These calculated values have been blurred a little, so none is exact

With approximate HSE06, we obtain for the complex formed by magnesium at the hafnium position and a hydrogen interstitial in o-hafnium dioxide (space group Pca2$_1$, #29) an E$_b$ for (Mg$_{Hf}$–H$_{i}$)′′′ formed from Mg$_{Hf}$′′ + H$_{i}$′ (energy released on pairing) of -0.06 eV.
With approximate HSE06, we obtain for the complex formed by germanium at the gallium position and interstitial nitrogen in hexagonal gallium(III) nitride an ε(0/+1) − E$_v$ of 1.33 eV.